Machine-learning estimates, not calculations

With surrogate hybrid DFT (HSE06), we obtain for a defect pair of a vacant Ga site and the N self-interstitial in wurtzite gallium(III) nitride an Eb (Va_Ga^{×} + N_i^{•} -> (Va_Ga-N_i)^{•}, energy released on pairing) of 3.89 eV. Calculations on a defect pair of a substitutional Hf impurity at the In site and a substitutional W impurity at the In site in bixbyite indium sesquioxide with ML-estimated hybrid DFT (HSE06) yield an Eb (Fermi energy at mid-gap, energy released on pairing) of -0.91 eV. With ML-estimated hybrid DFT (HSE06), we obtain for a defect pair of a substitutional Fe impurity at the Ga site and Cl in an interstitial position in monoclinic gallia an Eb (Fe_Ga^{×} + Cl_i′ -> (Fe_Ga-Cl_i)′, energy released on pairing) of 0.52 eV. With surrogate hybrid DFT (HSE06), we obtain for a defect pair of Cu in an interstitial position and N in an interstitial position in alpha-quartz silicon dioxide (space group P3221, no. 154) an Eb (Cu_i′ + N_i′ -> (Cu_i-N_i)′′, energy released on pairing) of -0.1 eV. With estimated hybrid DFT (HSE06), we obtain for a defect pair of a substitutional Li impurity at the Al site and Cl in an interstitial position in 2H-aluminum nitride an Eb (Li_Al′′ + Cl_i^{•} -> (Li_Al-Cl_i)′, energy released on pairing) of 2.45 eV. With ML-predicted hybrid DFT (HSE06), we obtain for a defect pair of a substitutional Mo impurity at the Zr site and Fe in an interstitial position in m-zirconium oxide an Eb (Mo_Zr^{••} + Fe_i^{••} -> (Mo_Zr-Fe_i)^{••••}, energy released on pairing) of -0.49 eV. Calculations on Cl on O's site next to Y on Ge's site in alpha-quartz GeO2 (space group P3121) with surrogate hybrid DFT (HSE06) yield an Eb (neutral pair from neutral constituents, energy released on pairing) of 4.76 eV. With estimated hybrid DFT (HSE06), we obtain for a defect pair of a substitutional Mg impurity at the Ti site and a substitutional Nb impurity at the Ti site in anatase titania an Eb (neutral pair from neutral constituents, energy released on pairing) of 2.5 eV. Calculations on Li on Mo's site next to interstitial Be in 2H-MoS2 (space group P63/mmc) with estimated hybrid DFT (HSE06) yield an Eb (Li_Mo′′ + Be_i^{••} -> (Li_Mo-Be_i)^{×}, energy released on pairing) of 2.68 eV. With surrogate hybrid DFT (HSE06), we obtain for a defect pair of a substitutional Co atom and a substitutional Pd atom in silicon-I an Eb (Fermi energy at mid-gap, energy released on pairing) of 1.07 eV. With ML-estimated hybrid DFT (HSE06), we obtain for a defect pair of a substitutional As impurity at the N site and a substitutional Li impurity at the B site in cubic boron nitride an Eb (As_N^{×} + Li_B^{×} -> (As_N-Li_B)^{×}, energy released on pairing) of 3.13 eV. With surrogate hybrid DFT (HSE06), we obtain for I on Sb's site next to Si on Sb's site in zinc-blende GaSb (space group F-43m) an Eb (I_Sb^{••} + Si_Sb′ -> (I_Sb-Si_Sb)^{•}, energy released on pairing) of 0.43 eV. With ML-estimated hybrid DFT (HSE06), we obtain for Sn on Ge's site next to interstitial O in zinc-blende SiGe (space group F-43m) (an ordered alloy) an Eb (Sn_Ge^{×} + O_i^{×} -> (Sn_Ge-O_i)^{×}, energy released on pairing) of 0.02 eV. Calculations on Zn on Ga's site next to interstitial K in zinc-blende GaAs (space group F-43m) with ML-estimated hybrid DFT (HSE06) yield an Eb (Fermi energy at mid-gap, energy released on pairing) of 0.42 eV. Calculations on a defect pair of a substitutional Al impurity at the Sn site and a substitutional Ca impurity at the Sn site in rutile stannic oxide with ML-hybrid DFT (HSE06) yield an Eb (Al_Sn′ + Ca_Sn^{×} -> (Al_Sn-Ca_Sn)′, energy released on pairing) of 0.9 eV. With ML-estimated hybrid DFT (HSE06), we obtain for a defect pair of a substitutional Ba impurity at the Si site and a substitutional Ga impurity at the Si site in 4H-silicon carbide (space group P63mc, no. 186) an Eb (Ba_Si^{•} + Ga_Si^{×} -> (Ba_Si-Ga_Si)^{•}, energy released on pairing) of 0.86 eV.